Estimates, from a fitted model

For each compound: ML-estimated band gap energy [electronvolts]; ML-estimated shear modulus [GPa]; ML-estimated thermal conductivity [W/(m K)]
Gd2Mo0.97Sb0.03O6 [C2/c]: 3.23 51 2.37
cubic Mg1.9Hg0.1OsS6 [#225]: 1.02 37.4 3.30
Ag2WSe4: 1.64 9.6 1.15
Cs0.7Li0.3Br: 6.83 8.2 0.53
GaSb0.41P0.59: 1.49 44.6 12.2
As3Bi0.8Cs4Sb0.2Se7: 1.23 8.2 0.338
Gd0.15Dy1.85MoO6: 3.19 54 2.39
HgEuS2 [P21/c]: 1.76 19.7 1.15
PrIn3S5.3Se0.7: 1.36 26.6 0.85
CaBiO2F: 3.52 29.2 1.89
RbInTe2O6: 3.93 21.5 1.28
RbYbHgSe3: 1.70 14.0 0.75
Cs2O0.5S0.5: 2.25 6.0 0.59
ScIn10Ag2HS18: 1.82 21.4 1.45
Ba2YTaSiO8: 4.60 57 1.41
Rb0.9K0.1AuI3: 1.09 5.7 0.453
Sn0.03Rh1.97O3: 1.60 93 15.9
Mg2Cr3As3Se14: 0.91 18.4 1.28
Cs2KTbI6: 3.72 5.7 0.443
HoAl(FeO3)2: 2.03 87 4.91
MgSc2Eu0.32S3.68: 1.47 44.1 2.48
RbZn4In5Te12: 1.54 14.4 1.02
CsHf3YSe8: 1.31 16.3 0.98
GaTe0.08Se1.92Ag: 1.71 17.3 0.79
CsPb1.8Ru0.2Cl5: 2.71 7.9 0.339
La1.94Sr0.06VCoO6: 0.33 58 2.13
Sr2La4Sc2O11: 5.20 69 2.17
Ca8Al10B12O41: 6.66 37.6 4.61
AgLi2PSe4: 2.15 12.1 0.73
SrMnSO: 2.37 30.0 2.63
BaAg2GeSe3.96O0.04: 1.55 15.1 0.468
Ga5Si(PbS3)4: 2.43 19.1 0.79